Surrogate-model predictions

Q: What does ML-HSE06 give for the first-neighbour pair formed by an extra Cr atom between lattice sites and C on the O sublattice in monoclinic HfO2 (space group P21/c)?
A: The binding energy (positive if they attract) (C_O(+6) + Cr_i(+2) → C_O–Cr_i(+8)) is -1.79 eV.

Task: estimate the ML-r2SCAN result for diffusing Li interstitials in charge state +1 in In0.5Ga0.5As, with In and Ga in alternate (001) planes (the real alloy is mostly random).
Answer: migration barrier 0.47 eV

Task: estimate the ML-predicted r2SCAN result for Ta(i) carrying total charge +2 in θ-Al2O3.
Answer: migration barrier 1.38 eV

Q: What does surrogate HSE06 give for a nearest-neighbor pair of a La atom occupying a Si site and a B_Si substitution in β-Si3N4?
A: The binding energy (positive if they attract) (B_Si(-1) + La_Si(-1) → B_Si–La_Si(-2)) is -0.06 eV.

Task: estimate the ML-estimated HSE06 result for substitutional Hf on the Si site paired with Se on the O sublattice at nearest-neighbour distance in α-quartz SiO2.
Answer: binding energy (positive if they attract) (Hf_Si(0) + Se_O(+2) + 2 h⁺ → Hf_Si–Se_O(+4)) 2.37 eV

Task: estimate the ML-predicted HSE06 result for the Ba_Mg-H_i complex in rock-salt MgO.
Answer: binding energy when E_F lies at the conduction band's bottom 0.31 eV

Task: estimate the estimated r2SCAN result for vacancy-mediated W_Ga (V_Ga partner), q = 0 in wurtzite GaN.
Answer: energy barrier for diffusion (excluding formation) 2.87 eV

Task: estimate the ML-predicted HSE06 result for substitutional Ag on the Hf sublattice next to Ti replacing a Hf atom in HfZrO4 (space group Pc) (an ordered alloy).
Answer: energy lowering upon pairing, Ag_Hf(+1) + Ti_Hf(0) → Ag_Hf–Ti_Hf(+1) 0.4 eV

Q: What does estimated HSE06 give for a pair made of a Se monovacancy and a vanadium interstitial defect in 2H-WSe2 (remark: shallow levels aren't counted)?
A: The (+/0) donor level above the valence band is 0.97 eV.

Task: estimate the surrogate r2SCAN result for Ta on interstitial sites [0] in zinc-blende AlAs.
Answer: hopping barrier for long-range diffusion 1.9 eV

Q: What does ML-HSE06 give for the nearest-neighbour configuration of one P atom in place of a host O atom and one B atom in place of a host Zr atom in monoclinic ZrO2 (remark: shallow levels aren't counted)?
A: The thermodynamic +2/-2 level above the valence band is 3.12 eV.

Task: estimate the ML-estimated HSE06 result for the Hf_B substitutional defect as a nearest neighbour of the Be-on-B substitution in c-BN.
Answer: binding energy in the neutral charge state 5.86 eV

Task: estimate the surrogate HSE06 result for a nearest-neighbor pair of an extra, interstitial Li atom and a F_O substitution in wurtzite BeO (remark: shallow levels aren't counted).
Answer: transition level above valence band (0/-2) 8 eV

Task: estimate the ML-estimated r2SCAN result for substitutional I on the Si sublattice diffusing with a Si vacancy with charge +2 in SiC (4H).
Answer: migration barrier 5.41 eV

Task: estimate the ML-estimated HSE06 result for interstitial C next to interstitial Cl in c-Si (remark: shallow levels aren't counted).
Answer: 0/-1 level, VBM-referenced 0.99 eV

Q: What does ML-estimated r2SCAN give for migration of interstitial N in Sc2O3 (space group Ia-3) (bixbyite, charge -1)?
A: The energy barrier for diffusion (excluding formation) is 1.51 eV.